ML-HSE06 + spin-orbit coupling gives In0.1875Al0.8125As0.4375Sb0.5625/InxAl1−xAs (x = 0.5625) on a (110) GaSb substrate (remark: this method failed a lab check) a hole barrier from the first layer into the second layer of 0.2 eV.
ML-HSE06 + spin-orbit coupling predicts that GaAs1−xSbx (x = 0.125)/Zn0.875Cd0.125S0.5Se0.375Te0.125 on a (001) GaAs substrate (remark: this method failed a lab check) has a hole barrier from the first layer into the second layer of 1.1 eV.
ML-HSE06 + spin-orbit coupling gives InxAl1−xSb (x = 0.125)/In0.375Al0.5Ga0.125As on a (110) InP substrate (remark: this method failed a lab check) a hole barrier from the first layer into the second layer of 0.8 eV.
ML-HSE06 + spin-orbit coupling predicts that InP/In0.25Al0.5625Ga0.1875As0.25Sb0.75 on GaSb(001) (remark: this method failed a lab check) has a hole barrier from the first layer into the second layer of -0.5 eV.
ML-HSE06 + spin-orbit coupling predicts that In0.3125Al0.6875As0.1875P0.8125/AlAs on a (110) GaAs substrate (remark: this method failed a lab check) has a hole barrier from the first layer into the second layer of -0.2 eV.
ML-HSE06 + spin-orbit coupling predicts that In0.625Ga0.375As0.9375P0.0625/In0.1875Al0.8125As0.75Sb0.25 on a (001) InP substrate (remark: this method failed a lab check) has a hole barrier from the first layer into the second layer of 0.1 eV.
ML-HSE06 + spin-orbit coupling predicts that Zn0.1875Cd0.125Mg0.6875S/InxAl1−xP (x = 0.3125) on a (110) Ge substrate (remark: this method failed a lab check) has a hole barrier from the first layer into the second layer of -1.6 eV.
ML-HSE06 + spin-orbit coupling gives Si1−xSnx (x = 0.03125)/Si0.09375Ge0.84375Sn0.0625 on a (001) Si substrate (remark: this method failed a lab check) a hole barrier from the first layer into the second layer of -1.0 eV.
ML-HSE06 + spin-orbit coupling gives InAs/In0.8125Ga0.1875As0.375P0.625 on a (001) GaAs substrate (remark: this method failed a lab check) a hole barrier from the first layer into the second layer of 0.4 eV.
ML-HSE06 + spin-orbit coupling gives AlSb/Al0.875Ga0.125As0.75Sb0.25 on a (001) GaAs substrate (remark: this method failed a lab check) a hole barrier from the first layer into the second layer of 0.7 eV.
ML-HSE06 + spin-orbit coupling predicts that GaAs1−xSbx (x = 0.3125)/InxGa1−xP (x = 0.6875) on a (110) GaAs substrate (remark: this method failed a lab check) has a hole barrier from the first layer into the second layer of 0.8 eV.
ML-HSE06 + spin-orbit coupling predicts that GaAs1−xSbx (x = 0.375)/InxAl1−xAs (x = 0.875) on a (001) InP substrate (remark: this method failed a lab check) has a hole barrier from the first layer into the second layer of 0.3 eV.
ML-HSE06 + spin-orbit coupling predicts that GaSb/AlxGa1−xSb (x = 0.9375) on a (110) GaAs0.875Sb0.125 substrate (remark: this method failed a lab check) has a hole barrier from the first layer into the second layer of 0.4 eV.
ML-HSE06 + spin-orbit coupling predicts that CdTe/Zn0.125Mg0.875S0.0625Te0.9375 on a (001) ZnTe substrate (remark: this method failed a lab check) has a hole barrier from the first layer into the second layer of 0.7 eV.
ML-HSE06 + spin-orbit coupling predicts that Si0.90625Sn0.09375/Cd0.25Mg0.75S on GaAs(001) (remark: this method failed a lab check) has a hole barrier from the first layer into the second layer of 2.2 eV.
ML-HSE06 + spin-orbit coupling predicts that GaAs0.6875Sb0.3125/Al0.8125Ga0.1875As0.6875Sb0.3125 on GaAs(001) (remark: this method failed a lab check) has a hole barrier from the first layer into the second layer of 0.4 eV.
ML-HSE06 + spin-orbit coupling predicts that InAs0.625P0.375/InP on GaAs(001) (remark: this method failed a lab check) has a hole barrier from the first layer into the second layer of 0.4 eV.
ML-HSE06 + spin-orbit coupling gives InxGa1−xAs (x = 0.3125)/InxGa1−xAs (x = 0.25) on a (001) In0.3125Ga0.6875As substrate (remark: this method failed a lab check) a hole barrier from the first layer into the second layer of 0.0 eV.
ML-HSE06 + spin-orbit coupling gives AlAs1−xSbx (x = 0.6875)/In0.6875Ga0.3125As0.5P0.5 on a (001) GaSb substrate (remark: this method failed a lab check) a hole barrier from the first layer into the second layer of 0.1 eV.
ML-HSE06 + spin-orbit coupling gives AlxGa1−xAs (x = 0.8125)/InxAl1−xP (x = 0.5) on a (001) GaAs substrate (remark: this method failed a lab check) a hole barrier from the first layer into the second layer of 0.3 eV.
ML-HSE06 + spin-orbit coupling gives Al0.5Ga0.5As0.125P0.875/ZnSe on a (001) AlAs0.3125P0.6875 substrate (remark: this method failed a lab check) a hole barrier from the first layer into the second layer of 0.2 eV.
ML-HSE06 + spin-orbit coupling predicts that CdxMg1−xSe (x = 0.625)/Hg0.3125Zn0.25Cd0.4375S on a (001) InP substrate (remark: this method failed a lab check) has a hole barrier from the first layer into the second layer of 0.0 eV.
ML-HSE06 + spin-orbit coupling gives GaAs1−xPx (x = 0.9375)/In0.1875Al0.5625Ga0.25As on a (001) GaAs substrate (remark: this method failed a lab check) a hole barrier from the first layer into the second layer of 0.0 eV.
ML-HSE06 + spin-orbit coupling predicts that Mg0.125Cd0.125Zn0.75O/MgxZn1−xO (x = 0.125) on a (10−10) ZnO substrate (remark: this method failed a lab check) has a hole barrier from the first layer into the second layer of 0.0 eV.
ML-HSE06 + spin-orbit coupling predicts that Al0.875Ga0.125As0.6875P0.3125/In0.125Al0.875P on GaAs(001) (remark: this method failed a lab check) has a hole barrier from the first layer into the second layer of 0.3 eV.
ML-HSE06 + spin-orbit coupling predicts that ZnxCd1−xSe (x = 0.375)/Zn0.4375Cd0.5625S0.6875Te0.3125 on a (001) GaAs substrate (remark: this method failed a lab check) has a hole barrier from the first layer into the second layer of -0.3 eV.
ML-HSE06 + spin-orbit coupling gives GaAs1−xPx (x = 0.3125)/AlP1−xSbx (x = 0.1875) on a (110) Ge substrate (remark: this method failed a lab check) a hole barrier from the first layer into the second layer of 0.4 eV.
ML-HSE06 + spin-orbit coupling gives InxGa1−xAs (x = 0.5)/Al0.5Ga0.5As0.875P0.125 on a (001) GaAs substrate (remark: this method failed a lab check) a hole barrier from the first layer into the second layer of 0.5 eV.
ML-HSE06 + spin-orbit coupling predicts that In0.25Al0.4375Ga0.3125N/AlN on ZnO(0001) (remark: this method failed a lab check) has a hole barrier from the first layer into the second layer of 0.4 eV.
ML-HSE06 + spin-orbit coupling predicts that In0.1875Al0.25Ga0.5625As/InxGa1−xP (x = 0.25) on a (001) AlP substrate (remark: this method failed a lab check) has a hole barrier from the first layer into the second layer of 0.5 eV.
ML-HSE06 + spin-orbit coupling predicts that Ge/GaAs1−xPx (x = 0.0625) on a (001) AlAs substrate (remark: this method failed a lab check) has a hole barrier from the first layer into the second layer of 0.6 eV.
ML-HSE06 + spin-orbit coupling predicts that InP/In0.1875Al0.75Ga0.0625As0.4375Sb0.5625 on a (001) In0.25Ga0.75As substrate (remark: this method failed a lab check) has a hole barrier from the first layer into the second layer of -0.7 eV.